formula; space group; system; method; remark; result
Ba6B4S3O9; C2/m; -; ML-r²SCAN+rVV10; -; ΔEf -2.85 eV atom⁻¹
Cd2ZnBr6; P-31m; -; ML-r²SCAN; -; electron effective mass m* 0.31 m₀
PbTiO3/LaGaO3, (001) orientation, at the in-plane lattice constant of Sr0.5Pb0.5Ti0.75Ge0.25O3; -; -; an ML model of a dielectric-dependent hybrid+SOC; this method failed a lab check; conduction-band offset (LaGaO3 minus PbTiO3) 2.15 eV
Pnma Ru4Si3(001) on I4/mmm Pt2Si(101); -; -; ML-r²SCAN+rVV10; this method failed a lab check; ideal work of separation 3.17 J/m²
a-Te0.6Ta0.4O2.2; -; -; ML-r²SCAN with HSE06's shift; "a learned potential made the glass; this method failed a lab check"; predicted optical band gap Eg from the Tauc plot 3.81 eV
1L-phosphorene contacted by ZrSiSe; -; -; ML-r²SCAN+rVV10 with HSE06 band edges; this method failed a lab check; electron barrier height 0.95 eV
Sn3MoIr2O9; Cmme; -; ML-r²SCAN+rVV10; -; predicted band-gap energy 0.00 eV
CaBi2ZrSe6; C2/c; -; ML-r²SCAN; -; ΔEf -1.10 eV atom⁻¹
film of PdCoO2(0001) on BeS(110), fit 2; -; -; ML-r²SCAN+rVV10 with HSE06 band edges; this method failed a lab check; electron barrier height 1.77 eV
a-Al0.32Ga0.21Se0.47; -; -; an ML model of a learned potential; -; density ρ 3.94 g/cm³
film of triclinic HfZrO4(001) [baddeleyite (001)] on Ti5Si3(0001); -; -; ML-r²SCAN+rVV10; this method failed a lab check; ideal work of separation 2.55 J/m²
TiFe; Pnma; neutral Ti vacancy, Ti-rich; ML-r²SCAN; -; E_form 2.97 eV